Estimated by a model fitted to DFT

bixbyite Y2O3, complex of a Na_Y substitution and substitutional Si on the Y sublattice / estimated HSE06 / defect-pair binding energy for Na_Y(-2) + Si_Y(-1) → Na_Y–Si_Y(-3): -0.12 eV
bixbyite In2O3 (Ia-3), single Mo atom replacing In next to the Cr interstitial / ML-HSE06 / binding energy for Mo_In(+2) + Cr_i(+2) → Mo_In–Cr_i(+4): -1.3 eV
wurtzite AlN (P63mc), nearest-neighbor pair of a missing aluminum atom and gallium at a nitrogen site / ML-predicted HSE06 / energy gain upon Ga_N(+3) + v_Al(+1) → Ga_N–v_Al(+4): 7.05 eV
beta-N₄Si₃, lithium at an interstitial site adjacent to vanadium at an interstitial site / estimated DFT-HSE06 / binding energy E_b for Liᵢ[-] + vanadiumᵢ[0] -> (Liᵢ-vanadiumᵢ)[-] (energy released on pairing): 1.58 eV